A fitted model's guesses for possibly hypothetical materials (not simulated directly).

La4V2AgPdRh4 in #38; ML-r²SCAN; ΔH_f: -0.53 eV/atom
(110)-oriented TlOCN surface in #46; ML-r²SCAN; surface energy γ: 0.14 J m⁻²
amorphous Co46Fe26P15Hf13; ML-r²SCAN (remark: a learned potential made the glass); E_form: -0.22 eV/atom
BaRe–amorphous Al2O3 interface; ML-r²SCAN (remark: a learned potential made the glass); unrelaxed W_ad: 1.98 J m⁻²